{"compound": "MoN–β-Ga2O3(100) interface", "method": "ML-r2SCAN with HSE06 band edges", "remark": "this method failed a lab check", "Schottky barrier height for electrons [eV]": 0.48}
{"compound": "Pt2Ga3–BeTe(001) interface", "method": "ML-r2SCAN with HSE06 band edges", "remark": "this method failed a lab check", "Schottky barrier height for electrons [eV]": 1.76}
{"compound": "ScP–diamond(001) interface", "method": "ML-r2SCAN with HSE06 band edges", "remark": "this method failed a lab check", "Schottky barrier height for electrons [eV]": 4.19}
{"compound": "ScAs on H-terminated diamond(110)", "method": "ML-r2SCAN with HSE06 band edges", "remark": "this method failed a lab check", "Schottky barrier height for electrons [eV]": 4.52}